Surrogate-model predictions

carbon (#227), Li_i–O_C
functional: ML-HSE06
remark: shallow levels aren't counted
(0/1-) thermodynamic transition level above the valence band edge: 3.36 eV

boron nitride (#216), Cl_i–Re_B
functional: estimated HSE06
remark: shallow levels aren't counted
(2+/1+) thermodynamic transition level above the valence band edge: 2.07 eV

hafnon (hafnium silicate), Co_i–Y_Hf
functional: ML-predicted HSE06
binding energy (Y_Hf′ + Co_i^× ⇌ (Y_Hf–Co_i)′, > 0 is attractive): 0.22 eV

α-tin monoxide (#129), V_Sn–Sr_Sn
functional: ML-HSE06
binding energy (neutral defects, > 0 is attractive): 0.58 eV